Surrogate-model predictions

zinc-blende GaP (F-43m), Br on the P sublattice as a nearest neighbour of the Ga-on-P substitution; estimated HSE06; binding energy evaluated at the valence band's top: -0.2 eV